Estimates, from a fitted model

Columns: ML-estimated total thermal conductivity [W m⁻¹ K⁻¹]; ML-estimated highest phonon frequency [cm⁻¹]
Ir₀.₇₅Ru₀.₂₅O₂ = 67, 778
Cu₃NbS₃.₃₈Se₀.₆₂ = 2.83, 435
NiAs3 = 16.2, 292
Pr₃Lu₃Ag₄Se₂S₉ = 0.86, 301
Mg2Ge0.68Si0.32 = 3.86, 278
P₁₂Fe₄Ni = 13.6, 500
Hf0.99Ta0.01Br3.23 = 1.66, 245
Rb₃Fe₅SeO₈ = 2.11, 751
KLi5O3 = 5.01, 570
Al₀.₅₇Ga₀.₄₃As = 17.4, 373
Cs₂GeS₃ = 0.79, 444
K₀.₈Na₀.₂F = 3.62, 252
Ni₀.₈₈Ag₀.₁InTe₁.₉₉O₀.₀₁ = 1.27, 222
cubic ErPdSb (F4̄3m) = 2.76, 171
RbAg₂I₃ = 0.164, 142
Er₃Mn₂P₃O₁₆ = 3.12, 1118
Mg2As4Zn3 = 1.70, 278
Tl₃FS₄ = 0.53, 445
BaCrO₂ = 2.91, 592
K₂ZrTeO₆ = 6.4, 832
Bi₀.₆Dy₀.₄Br₃ = 0.377, 209
MgS₂ = 4.64, 482
monoclinic Cs₃InS₂.₅₅Te₀.₄₅ (C2/m) = 0.490, 322
BaCuBiO = 1.69, 350